ML-r²SCAN gives Mg2ZnN2 (P21/c) a distance to the next valence band of 0.005 eV.
ML-r²SCAN+rVV10 gives C13H8Br3PO (P-1) a distance to the next valence band of 0.015 eV.